# A fitted model's guesses

Formula & Space group & System & Method & Remark & Result \\
\hline
triclinic Zn₂Be₈Se₇S₃(-111) slab & No. 1 & - & ML-r²SCAN+rVV10 & - & surface energy 0.67 J/m² \\
cubic La₃TlO₆ & No. 206 & - & ML-r2SCAN & - & predicted energy band gap 1.32 eV \\
orthorhombic LiCu₂CrS₄ & No. 31 & - & ML-HSE06 & - & predicted energy band gap 0.00 eV \\
orthorhombic TiTl(100) slab & No. 63 & - & ML-r2SCAN & - & WF 4.07 eV \\
film of AlTi₄N₃(0001) on InAs(110), coincidence cell 3 & - & - & ML-r²SCAN+rVV10 with HSE06 band edges & this method failed a lab check & Schottky barrier to the conduction band -0.53 eV \\
BaGa & P2/m & - & ML-r²SCAN+rVV10 & - & E_f -0.48 eV atom⁻¹ \\
amorphous S₃₃Se₂₃As₁₉Ga₁₃Ge₁₂ & - & - & ML-r²SCAN+D3 & a learned potential made the glass & ΔE_f -0.28 eV atom⁻¹ \\
interface of InSb with Cd₀.₇₅Zn₀.₂₅Te (substrate: CdTe(001)) & - & - & ML-HSE06+SOC & this method failed a lab check & valence band offset ΔE_v (positive if lower in Zn₀.₂₅Cd₀.₇₅Te) 0.65 eV \\
P21/c La2Si2O7(011) on P-3m1 HfS2(0001) & - & - & ML-r²SCAN+rVV10 with HSE06 band edges & - & valence band offset ΔE_v (positive if lower in HfS₂) 0.55 eV \\
SrAgP(10-10)/Cu₂MgSiS₄(010) interface & - & - & ML-r²SCAN+rVV10 & this method failed a lab check & ideal work of separation 0.54 J/m² \\
monoclinic Cs₃V₁₆In₈Se₂₇ & No. 11 & - & ML-r2SCAN & - & predicted energy band gap 0.00 eV \\
monoclinic AgCuV₂O₆ & No. 15 & - & ML-r2SCAN & without LO-TO splitting & highest optical phonon frequency at Γ 903 cm⁻¹ \\
HfSn on InAlP2(001) & - & - & ML-r2SCAN & - & interface energy E_int 0.09 J/m² \\
trigonal Na₂Hf₄Sc₂S₃O₉ & No. 162 & - & ML-r²SCAN and r²SCAN+rVV10 & - & low-frequency dielectric constant 14.5 \\
fcc Au & - & Zn at infinite dilution & ML-r2SCAN & - & solution energy relative to the elemental solute -0.53 eV \\
monoclinic TlPbVO₄ & No. 11 & - & ML-r²SCAN+rVV10 & - & predicted energy band gap 2.75 eV \\
tetragonal LaRhIrGa₂ & No. 129 & - & ML-r2SCAN & - & E_f -0.87 eV atom⁻¹ \\
tetragonal C₂MgSiTe₄ & No. 121 & hydrogen at an interstitial site (Hᵢ), in the growth regime where the defect forms most readily & ML-r²SCAN+rVV10 with HSE06 band edges & further charges may be stable & defect formation energy E^f for a mid-gap Fermi level 1.21 eV \\
rhombohedral CdGa₄As₄S & No. 160 & carbon incorporated on the arsenic sublattice (C_As) & ML-HSE06 & further charges may be stable & (0/-) thermodynamic transition level above the valence band edge 0.04 eV \\
CaSi₂/AlGaN₂(000-1) Schottky junction & - & - & ML-r²SCAN with HSE06 band edges & this method failed a lab check & Schottky barrier to the conduction band 1.69 eV \\
amorphous SnO₂-Al₂O₃-GeO₂ (25 mol% Al₂O₃ and 11.2 mol% GeO₂, balance SnO₂) & - & - & ML-r²SCAN+rVV10 & a learned potential made the glass & Young's modulus 141 GPa \\
Ag3Sn2Ge3P6 & I-43m & C on P's site & ML-HSE06 & further charges may be stable & (0/-) thermodynamic transition level above the valence band edge 0.03 eV \\
monoclinic Na₂MgSn₂S₆ & No. 12 & - & ML-HSE06 & - & predicted energy band gap 2.61 eV \\
monoclinic ThCu₂Ge₂(101) slab & No. 12 & - & ML-r2SCAN & - & WF 3.89 eV \\